Surrogate-model predictions

ScNi₂(100) (Fd-3m) on top of InSb(100) (F-43m) by ML-estimated r²SCAN+rVV10 (remark: this method failed a lab check: work of separation) -> work of separation W_sep 2.66 J m-2
La(0001) (P6₃/mmc) on top of ScVO₄(101) (I4₁/amd) by ML-estimated r²SCAN+rVV10 (remark: this method failed a lab check: work of separation) -> work of separation W_sep 2.07 J m-2